Estimates, from a fitted model

For each compound: ML-estimated optical dielectric constant; ML-estimated Debye temperature [K]; ML-estimated room-temperature thermal conductivity [W/(m K)]; ML-estimated bulk modulus B [GPa]; ML-estimated band gap energy [eV]
Cs5SiSb3: 6.6, 105, 0.54, 13.6, 1.21
MoCl4: 4.73, 186, 3.15, 17.3, 1.48
GaCl: 5.2, 192, 1.26, 17.6, 2.92
Hf2Ga2O7: 4.08, 517, 3.30, 217, 4.99
Na4SiTe4: 5.0, 159, 0.74, 18.3, 2.24
AlInCO: 6.4, 478, 11.2, 147, 1.95
In0.36Al0.64N: 4.79, 626, 21.0, 175, 3.39
NiTa2Te5: 22.6, 163, 2.27, 37.7, 0.06
MgAs2F12: 1.87, 251, 1.99, 16.0, 7.83
Cd0.72Zn0.28As2: 11.1, 227, 1.70, 48.5, 1.02
Sn2Sb2Te4S0.95O0.05 (R-3m): 33.7, 174, 0.459, 36.1, 0.55
La2MnCuO6: 6.7, 390, 2.90, 146, 0.99
Pb0.78Sn0.22Se: 25.8, 177, 1.30, 51, 0.05
Gd2NiO4: 4.75, 378, 2.97, 149, 3.54
Sr5Hf2N6: 5.6, 330, 2.34, 89, 1.79
BaGd2O4: 4.20, 345, 1.76, 106, 4.92